Estimates for ideal, clean interfaces

At the surrogate r2SCAN+rVV10 level, Pca21 ZrO2(100) on I4/mmm Sr4As2O(001) shows a separation work of 1.29 J/m².

According to surrogate r2SCAN+rVV10, Fm-3m Au(110) on P63/mcm Sc5Si3(0001) has a separation work of 3.99 J/m².

According to surrogate r2SCAN+rVV10, Ta (100) (Im-3m)/Y2BiO2 (103) (I4/mmm) has a separation work of 2.38 J/m².

According to surrogate r2SCAN+rVV10, CoPt (101) (P4/mmm)/KCl (100) (Fm-3m) (remark: this method failed a lab check: work of separation) has a separation work of 0.43 J/m².

According to surrogate r2SCAN+rVV10, Zn(0001) on V-ended VB2(0001) (aluminium diboride structure) (remark: this method has passed no lab check, and failed one on pairs that react) has an ideal work of separation (W_sep) of 3.52 J/m².

At the surrogate r2SCAN+rVV10 level, V (110) (Im-3m)/Bi2Ir2O7 (110) (Fd-3m) shows a separation work of 5.55 J/m².

At the surrogate r2SCAN+rVV10 level, I4/mmm Y2BiO2(001) on Cmc21 HfGeTe4(010) (remark: this method failed a lab check: work of separation) shows a separation work of 1.94 J/m².

According to surrogate r2SCAN+rVV10, Y3Ge5 (001) (Fdd2)/Cu2HgSiTe4 (001) (I-42m) (remark: this method failed a lab check: work of separation) has a separation work of 0.86 J/m².

At the surrogate r2SCAN+rVV10 level, Pb (111) on top of wurtzite-type GaN (10−10) (remark: this method failed its lab check) shows an ideal work of separation (W_sep) of 0.95 J/m².

At the surrogate r2SCAN+rVV10 level, Pm-3m TbZn(110) on P4mm BaTiO3(110) (remark: this method failed a lab check: work of separation) shows a separation work of 1.81 J/m².

At the surrogate r2SCAN+rVV10 level, Co2Si (101) (Pnma)/YGe (001) (Cmcm) shows a separation work of 3.01 J/m².

At the surrogate r2SCAN+rVV10 level, Ag (100) (Fm-3m)/ZrTe (10-11) (P-6m2) shows a separation work of 1.78 J/m².

According to surrogate r2SCAN+rVV10, I-42d CuInS2(110) on Pnma CaSnO3(001) has a separation work of 1.23 J/m².

At the surrogate r2SCAN+rVV10 level, RbLaO2 (10-14) (R-3m)/Cu2ZnSnS4 (100) (I-4) shows a separation work of 0.68 J/m².

According to surrogate r2SCAN+rVV10, Pd5B2 (100) (C2/c)/MoO2 (010) (P21/c) has a separation work of 1.41 J/m².

According to surrogate r2SCAN+rVV10, SrMoO4 (001) (I41/a)/KCuO2 (010) (Cmcm) has a separation work of 0.21 J/m².

According to surrogate r2SCAN+rVV10, CuMnAs (100) (P4/nmm)/NbTe2 (20-1) (C2/m) has a separation work of 1.02 J/m².

At the surrogate r2SCAN+rVV10 level, V (110) (Im-3m)/Sr (0001) (P63/mmc) shows a separation work of 1.93 J/m².

At the surrogate r2SCAN+rVV10 level, P42/mnm GeO2(100) on I4/mcm SrS2(001) shows a separation work of 0.88 J/m².

At the surrogate r2SCAN+rVV10 level, V5Si3 (100) (I4/mcm)/WSi2 (001) (I4/mmm) shows a separation work of 4.99 J/m².

According to surrogate r2SCAN+rVV10, Pm-3m MgAu(110) on I-42d CuInSe2(110) (remark: this method failed a lab check: work of separation) has a separation work of 1.05 J/m².

According to surrogate r2SCAN+rVV10, I4/m Ta4N5(001) on Fd-3m LiZn(100) has a separation work of 1.64 J/m².

According to surrogate r2SCAN+rVV10, ScTe (10-13) (P63/mmc)/Re (10-10) (P63/mmc) has a separation work of 3.01 J/m².

According to surrogate r2SCAN+rVV10, I4/mcm Ta2B(101) on Cmmm Ta5B6(010) has a separation work of 5.34 J/m².